Rough figures, taken from calculations and perturbed at random.

The short answer is that the approximate r²SCAN+rVV10 with HSE06 band edges barrier height for electrons going from GaN to In2S3 for tetragonal In2S3(001) grown on hexagonal GaN(11-20) is about -1.43 eV.
For a system consisting of orthorhombic TaVO5(100) grown on rhombohedral Sr3P2O8(01-12), the approximate r²SCAN+rVV10 with HSE06 band edges barrier height for electrons going from Sr3P2O8 to TaVO5 is -4.15 eV.
With exchange and correlation described by approximate r²SCAN+rVV10 with HSE06 band edges, the barrier height for electrons going from GaAs to IrF3 for R-3c IrF3(10-14) on F-43m GaAs(110) is 1.41 eV.
For cubic GaSb(110) grown on rhombohedral AlF3(11-20), we find the approximate r²SCAN+rVV10 with HSE06 band edges barrier height for electrons going from AlF3 to GaSb to be -1.99 eV.
Approximate r²SCAN+rVV10 with HSE06 band edges puts the barrier height for electrons going from BaAu2O4 to Cu2HgSiS4 for Pmn21 Cu2HgSiS4(110) on I41/a BaAu2O4(100) at -0.55 eV.
Entry for trigonal CaZn2As2(0001) grown on cubic C(110): approximate r²SCAN+rVV10 with HSE06 band edges barrier height for electrons going from C to CaZn2As2 = about -2.7 eV.
Approximate r²SCAN+rVV10 with HSE06 band edges predicts the barrier height for electrons going from Cu2MgSiS4 to Nb2O5 for monoclinic Nb2O5(001) grown on wurtzite-stannite Cu2MgSiS4(010) to be about -1.66 eV.
Method: approximate r²SCAN+rVV10 with HSE06 band edges; property: barrier height for electrons going from AlInAs2 to SnF4; structure: tetragonal SnF4(001) grown on tetragonal AlInAs2(001) [zincblende (100)]; value: -1.7 eV.
Evaluating the barrier height for electrons going from BaF2 to HfZrO4 for triclinic HfZrO4(001) [baddeleyite (001)] grown on cubic BaF2(111) with approximate r²SCAN+rVV10 with HSE06 band edges gives -0.7 eV.
Result for foordite SnNb2O6(100) grown on hexagonal InGaO3(0001), approximate r²SCAN+rVV10 with HSE06 band edges level, barrier height for electrons going from InGaO3 to SnNb2O6: 0.9 eV.
The approximate r²SCAN+rVV10 with HSE06 band edges prediction for the barrier height for electrons going from HgCdTe2 to CaTe of Fm-3m CaTe(100) on P-4m2 HgCdTe2(001) [zincblende (100)] is about 2.0 eV.
